Within ML-r2SCAN, a neutral vacant Ge site (Va(Ge)) in tetragonal Ge1 Ta4 [I4/mmm, #139] (under germanium-rich conditions) is found to have a formation enthalpy of 2.7 eV.

Within ML-r2SCAN, K2Na2Pd3S7 [Fmmm] is found to have a r2SCAN-calculated ε_inf of 6.2.

Within ML-r2SCAN+rVV10 with HSE06 band edges, cubic PbTe(110) on top of orthorhombic Sr₂SnS₄(100) is found to have a valence-band edge of the film above that of the substrate of 1.8 eV.

tetragonal As1 O1 Tm1 Zn1 [P4/nmm, #129] was studied in ML-HSE06, where its high-frequency dielectric constant ε∞ equals 8.

Within ML-r2SCAN+rVV10, Ga-doped ZrO₂ glass (22 cation % Ga) (remark: a learned potential made the glass) is found to have an energy of formation of -3.3 eV atom⁻¹.

Si24H34O2S2 [P-1] was studied in ML-r2SCAN+rVV10, where its hole effective mass mp* equals 3 m₀.

S-site N (N(S)) in tetragonal Ni1 Pt4 S5 [P4₂/mmc, #131] (under the most favorable growth conditions for the defect) was studied in ML-r2SCAN+rVV10 with HSE06 band edges (remark: further charges may be stable), where its E_form (EF at midgap) equals 3.0 eV.

Within ML-r2SCAN, monoclinic As1 Cs1 Pb1 S4 [P2₁, #4] is found to have a r2SCAN-calculated ε_inf of 5.2.

The (210) surface plane of tetragonal Al1 Sn1 Zr4 [I422, #97] was studied in an ML model of the study of adsorption in HSE06+D4 (starting from r2SCAN+rVV10's structures), where its adsorption energy E_ads of CO calculated using HSE06 with the D4 dispersion correction equals -3.3 eV.

Within ML-HSE06, hexagonal K1 Mo2 N12 Si6 V1 [P6̄2m, #189] is found to have a predicted energy gap of 1.9 eV.

Within ML-r2SCAN and r2SCAN+rVV10, Ca(H2PO2)2 [C2/c] is found to have an εs of 4.8.

Within ML-r2SCAN+rVV10, the (312̄) surface plane of monoclinic F1 S1 Sn1 [C2/m, #12] is found to have an IP of 5.9 eV.

Within ML-r2SCAN, Y2NbGe4RhO12 [I4/mmm] is found to have a modulus of rigidity of 76 GPa.

Within ML-HSE06, TbTaO4 [C2/c] (remark: 4f levels left out) is found to have a predicted energy gap of 5.8 eV.

A Li-on-In antisite (Li(In)) in monoclinic Hg2 In3 Li3 S15 Zn7 [Cm, #8] was studied in ML-HSE06 (remark: further charges may be stable), where its charge-state transition level (−/0) referenced to the VBM equals 0.5 eV.

triclinic Cr7 Lu8 O24 Rh1 [P1̄, #2] was studied in ML-r2SCAN+U, where its modulus of rigidity equals 101 GPa.

the As(011̄2)/monolayer MoSi₂N₄ contact was studied in ML-r2SCAN+rVV10 with HSE06 band edges (remark: this method failed a lab check), where its electron injection barrier equals 0.8 eV.

Within ML-r2SCAN+rVV10 with HSE06 band edges, the Au(111)/LaScO₃(100) interface is found to have an electron injection barrier of 3.2 eV.

Within ML-r2SCAN+rVV10 with HSE06 band edges, trigonal CaMg₂N₂(0001) on top of trigonal SrMg₂As₂(0001) is found to have a valence-band edge of the film above that of the substrate of -0.4 eV.

A dilute Ta solute in Zr [P63/mmc] was studied in ML-r2SCAN, where its solution energy referenced to the solute's elemental chemical potential equals 0.7 eV.

amorphous Ge35Sb20Se26Te19 was studied in ML-r2SCAN+D3 (remark: a learned potential made the glass), where its ΔEf equals 0.0 eV atom⁻¹.

amorphous Sb53Ge10S17Se20 was studied in ML-r2SCAN+rVV10 (remark: a learned potential made the glass), where its energy of formation equals 0.0 eV atom⁻¹.

tetragonal Am1 Ce1 O6 [I4/m, #87] was studied in ML-r2SCAN, where its me* equals 12 m₀.

trigonal Ge6 S1 [P3̄1c, #163] was studied in ML-r2SCAN, where its electrical resistivity at 300 K equals 58 micro-ohm cm.